- orthorhombic Y6ScMg5 (Immm, #71): ML-r2SCAN+D4 incompressibility 43.7 GPa